Estimates, from a fitted model

For each compound: ML-estimated a-axis lattice constant [ångströms]; ML-estimated volume per atom [Å³ per atom]; ML-estimated thermal conductivity [W/(m K)]; ML-estimated melting temperature [kelvin]; ML-estimated incompressibility [GPa]
Ba$_{4}$As$_{6}$OS$_{12}$ (space group #217), 11.2 26.7 0.82 930 24.6
CaH$_{3}$Li (space group #221), 3.63 9.82 6.9 1057 43.7
Mn$_{5}$AsB$_{2}$ (space group #140), 5.64 10.65 10.4 1627 152
Ba2PBr (space group R-3m), 4.68 37.2 1.38 1581 28.7
Pd2BSn (space group Fm-3m), 5.90 14.15 21.9 1268 146
Cs2LiAg3C6N6 (space group P-31m), 7.7 22.5 0.93 589 18.5
Pt$_{2}$Al$_{2}$O$_{7}$ (space group #227), 7.9 9.77 15.5 1802 256
CeCr8Hg4Pt (space group I4/mcm), 8.6 17.02 2.43 1335 108